Source of all values: a machine-learned model estimating the named method's output, not calculations or measurements. Some random noise has been added.

Method: ML-predicted HSE06; property: E_bind (> 0 is attractive) for neutral defects; structure: the Oᵢ-Zr_Si complex in zincblende SiGe (F4̄3m, compositionally ordered alloy); value: 1.5 eV.
The segregation energy (negative when the best interface site is more stable than a site inside the semiconductor) that ML-predicted r2SCAN assigns to one P atom in place of a host Si atom at the interface of Si(110) with an overlayer of WB (remark: an idealized interface) is -1.11 eV.
For the (Re(Si)–Pd(i)) defect complex in diamond cubic silicon, the ML-predicted HSE06 pair binding energy (neutral pair from neutral constituents, isolated defects minus complex) is 1.9 eV.
With the ML-predicted HSE06 functional, the incremental interstitial binding energy for Ge containing a single Pd interstitial attached to the ZnV complex (remark: all defects neutral) works out to about 3.11 eV.
We consider Cu on Ge's site next to F on Si's site in zinc-blende SiGe (F-43m, an ordered alloy), for which the ML-predicted HSE06 binding energy for neutral defects (energy cost of separating the pair) is 2.0 eV.
As for the Ag(001)/polar orthorhombic hafnia-structured HfO<sub>2</sub>(210) boundary decorated with an amount of H equivalent to 0.21 ML (remark: not checked against measurements), the interfacial work of separation (both surfaces relaxed, impurity retained by the one that binds it more strongly) with ML-predicted r2SCAN comes out at 0.38 J/m2.
The entry for a nearest-neighbor Ni_{Ge}–Sr_{Ge} pair in diamond-cubic germanium (Fd-3m) records the ML-predicted HSE06 pair binding energy (neutral pair from neutral constituents, energy released on pairing) as 1.35 eV.
Going by ML-predicted HSE06, the pair binding energy (neutral pair from neutral constituents, positive if bound) for Hf on B's site next to Sc on B's site in cubic BAs (F-43m) should be about 0.7 eV.
The ML-predicted r2SCAN prediction for the dopant segregation energy (best interface site relative to the semiconductor interior, negative if the interface is preferred) of W at an interstitial site at the buried interface of PtAl<sub>2</sub> (relaxed from COD 9009032)-covered Ge(001) (remark: an idealized interface) is about -3.8 eV.
Entry for an interface between Rh<sub>2</sub>Ge and SiGe(001) containing substitutional Te (remark: an idealized interface): ML-predicted r2SCAN interfacial segregation energy (energy at the preferred interface site, taking the semiconductor interior as zero) = -2.58 eV.
Based on ML-predicted r2SCAN, the relaxed separation energy per unit area for the Al(111)-on-TiSi-terminated Ti<sub>5</sub>Si<sub>3</sub>(0001) interface carrying 0.43 ML of Si (remark: not checked against measurements) is estimated at about 1.4 J/m2.
